Surrogate-model predictions

## baddeleyite-type HfO2, F interstitial next to a single Si atom replacing O
ML-estimated HSE06 results
equilibrium binding energy at mid-gap: 2.27 eV

## 4H-SiC, Ge on C's site next to Mg on Si's site
estimated HSE06 results
fixed-charge binding energy (q = -1): 0.71 eV

## InGaZnO4 [P2/m], substitutional Ca on the In site with a single W atom replacing In as its nearest neighbour, an ordered alloy
surrogate HSE06 results
binding energy (positive if they attract) (Ca_In(-1) + W_In(+2) → Ca_In–W_In(+1)): 0.83 eV

## α-Al2O3, Fe on the Al sublattice adjacent to Si substituting for Al
ML-HSE06 results
neutral binding energy: 4.03 eV

## α-quartz SiO2, vacancy left by a missing O atom immediately neighbouring the Nb-on-Si substitution
surrogate HSE06 results
binding energy (positive if they attract) (Nb_Si(+1) + v_O(0) → Nb_Si–v_O(+1)): 0.83 eV

## diamond-cubic Ge, carbon interstitial beside a beryllium atom at an interstitial site
ML-estimated HSE06 results
neutral complex dissociation energy: 1.95 eV

## wurtzite GaN [P63mc], Cd on Ga's site next to interstitial Co
surrogate HSE06 results
complex binding energy, Cd_Ga(0) + Co_i(+2) → Cd_Ga–Co_i(+2): 1.36 eV

## monoclinic ZrO2 [P21/c], O monovacancy and K on the Zr sublattice on neighbouring sites
ML-estimated HSE06 results
binding energy of the pair in charge state +2: 1.42 eV

## β-Ga2O3, W replacing a Ga atom beside F substituting for O
surrogate HSE06 results
pair binding energy at total charge +4: -1.25 eV

## wurtzite AlN, B at an Al site next to a Na_i interstitial
ML-estimated HSE06 results
energy released by the reaction B_Al(0) + Na_i(+1) → B_Al–Na_i(+1): 0.46 eV

## silicon, Lu_Si-C_i complex
ML-predicted HSE06 results
pair binding energy for a Fermi level at mid-gap: 1.23 eV